Machine-learning estimates, not calculations

| compound | space group | system | functional | result |
|---|---|---|---|---|
| zinc-blende InP | - | nearest-neighbour configuration of F at an interstitial site and the Y_In substitutional defect | ML-estimated HSE06 | binding energy at E_F = the valence band's top 0.37 eV |
| monoclinic HfO2 | P21/c | one C atom in place of a host Hf atom and Nb occupying one Hf site on neighbouring sites | ML-HSE06 | binding energy of the pair in charge state -4 0.47 eV |
| 4H-SiC | P63mc | single K interstitial directly beside substitutional Sn on the Si site | surrogate HSE06 | binding energy, neutral complex from neutral partners 0.11 eV |
| silicon | - | Cr at an interstitial site directly beside substitutional Pt on the Si site | estimated HSE06 | binding energy (positive if they attract) (between neutral defects) 1.62 eV |
| MgO | Fm-3m | As_Mg-V_Mg pair | estimated HSE06 | charge-conserving binding energy for As_Mg(-1) + v_Mg(-2) → As_Mg–v_Mg(-3) -0.45 eV |
| m-ZrO2 | - | nearest-neighbour configuration of Hf occupying one Zr site and a single P atom replacing Zr | estimated HSE06 | binding energy of the complex formed via Hf_Zr(0) + P_Zr(+1) → Hf_Zr–P_Zr(+1) 0.05 eV |
| HfZrO4 | Pc | first-neighbour pair formed by one Sr atom in place of a host Hf atom and a single Al atom replacing Hf, an ordered alloy | estimated HSE06 | binding energy when E_F lies at the host's own trapped hole's level 0.66 eV |
| tetragonal SrTiO3 | - | Na_Sr substitutional defect as a nearest neighbour of C on the O sublattice | estimated HSE06 | pair binding energy for a Fermi level at the conduction band's bottom -0.34 eV |